Rough figures, taken from calculations and perturbed at random.

Next is N migration by the interstitial mechanism in Al2O3 (C2/m, θ-phase, charge -3), where approximate HSE06 puts the migration energy barrier along the [0 1 0] direction at 1.8 eV.
With the approximate HSE06 functional, the migration energy (Em) for three-dimensional transport for N migration by the vacancy mechanism in C (Fd-3m, diamond-cubic, on C's site, paired with a vacancy of C, charge 0, unpaired electrons: 1) works out to about 5.7 eV.
Within approximate HSE06, the Em in the (0 0 1) plane for interstitial P diffusion in rhombohedral YOF (q=+5) (remark: r2SCAN's barrier changed by -0.77 eV from the smaller supercell to the larger, so it may not be converged in the cell's size; In r2SCAN another form that isn't compact lies up to 0.1 eV below the one that the barrier counts from; In r2SCAN the search met a form with two or more host atoms on other elements' sites, 4.0 eV under the path's top; The r2SCAN search in 96 sites also met a path whose top is at only about 1.8 eV; The lowest form's or the saddle's largest moves, in the smaller cell and then in HSE06, add up to over 0.8 Å, so HSE06's value is less sure) comes to about 2.35 eV.
Approximate HSE06 puts the migration energy (Em) for three-dimensional transport for the Ga–vacancy pair moving on the Al sublattice in zincblende AlAs (q=-3) at 1.3 eV.
The approximate r2SCAN data give the Em in the (0 0 1) plane for interstitial Sn diffusion in 4H-SiC (q=+2) as 3.94 eV.
Next is Sb migration by the interstitial mechanism in BN (F-43m, zinc-blende, charge +3) (remark: r2SCAN's barrier changed by -0.38 eV from the smaller supercell to the larger, so it may not be converged in the cell's size), where approximate HSE06 puts the migration energy (Em) for three-dimensional transport at about 6.12 eV.
With exchange and correlation described by approximate r2SCAN, the Em in the (1 0 0) plane for interstitial Cl diffusion in monoclinic ZrO2 (q=-1) (remark: The r2SCAN search in 240 sites also met a path whose top is at only about 1.1 eV) is about 1.64 eV.
For interstitial H diffusion in zincblende CdTe (q=+1), the approximate HSE06 migration energy (Em) for three-dimensional transport is about 0.87 eV.
Our approximate r2SCAN estimate of the migration energy barrier along the [0 1 0] direction for the Cl–vacancy pair moving on the O sublattice in β-Ga2O3 (q=+1) is 3.94 eV.
Property: Em in the (1 0 0) plane; system: the Sr–vacancy pair moving on the Hf sublattice in monoclinic HfO2 (q=-6) (remark: The guest and the vacancy have formal charges of one sign, so they may repel, and be kept together only by the definition); approximate HSE06 value: 3.53 eV.
With approximate r2SCAN, the Em in the (0 0 1) plane for interstitial As diffusion in bulk 2H-MoS2 (q=+1, unpaired electrons: 2) (remark: r2SCAN's barrier changed by -0.21 eV from the smaller supercell to the larger, so it may not be converged in the cell's size; If the spin changes on the way, to 0 unpaired electrons, the barrier in r2SCAN could be as low as 0.26 eV; If the spin changes on the way, to 0 unpaired electrons, the barrier in HSE06 could be as low as 0.18 eV) is about 0.4 eV.
In this work, the Em in the (0 0 1) plane for Fe migration by the interstitial mechanism in SiC (P63mc, 4H, charge 0, unpaired electrons: 2) at the approximate r2SCAN level is about 2.0 eV.
At the approximate r2SCAN level, the migration energy (Em) for three-dimensional transport for B migration by the interstitial mechanism in C (Fd-3m, diamond-cubic, charge +1) is about 0.8 eV.
